Estimates for ideal, clean interfaces

| Compound | Functional | Remark | Work of separation [J/m²] |
|---|---|---|---|
| Ru(10-11) with an IrSi(101) overlayer | surrogate r2SCAN+rVV10 | - | 4.76 |
| Ge(110) with a NbGe2(10-10) overlayer | surrogate r2SCAN+rVV10 | this method failed a lab check: work of separation | 2.11 |